Machine-learning estimates, not calculations

a tetragonal Ta5Ge3 (110)/cubic Ta3Al2C (110) stack was studied in ML-r²SCAN+rVV10, where its work of separation equals 4.6 J/m².
a cubic HoTl (111)/tetragonal V5Si3 (101) stack was studied in ML-r²SCAN+rVV10, where its work of separation equals 3.1 J/m².
a cubic YPt3 (100)/pyrite-type PdSb2 (100) stack was studied in ML-r²SCAN+rVV10, where its work of separation equals 2.7 J/m².
Within ML-r²SCAN+rVV10, P-6m2 WN(0001) on Fd-3m LaPt2(111) is found to have a work of separation of 4.9 J/m².
a fcc Al (111)/orthorhombic BaBr2 (100) stack was studied in ML-r²SCAN+rVV10 (remark: this method failed a lab check: work of separation), where its work of separation equals 0.3 J/m².
a hexagonal AlB2 (0001)/α-SrUO4 (01-12) stack was studied in ML-r²SCAN+rVV10 (remark: this method failed a lab check: work of separation), where its work of separation equals 2 J/m².
a CsCl-type PrCd (100)/orthorhombic Gd3NbO7 (010) stack was studied in ML-r²SCAN+rVV10 (remark: this method failed a lab check: work of separation), where its work of separation equals 1.7 J/m².
an orthorhombic Ag2GeS3 (110)/monoclinic TaON (11-1) stack was studied in ML-r²SCAN+rVV10, where its work of separation equals 0.9 J/m².
Within ML-r²SCAN+rVV10, P6/mmm NbB2(11-20) on Cmcm InPO4(011) (remark: this method failed a lab check: work of separation) is found to have a work of separation of 1.5 J/m².
Within ML-r²SCAN+rVV10, an orthorhombic InBr (110)/rhombohedral PrAlO3 (11-20) stack is found to have a work of separation of 0.6 J/m².
Cc Cu2SiSe3(010) on C2/m Zn2V2O7(021) was studied in ML-r²SCAN+rVV10, where its work of separation equals 1 J/m².
Within ML-r²SCAN+rVV10, a FeB-type ZrGe (001)/orthorhombic Ru5Si3 (110) stack is found to have a work of separation of 3.6 J/m².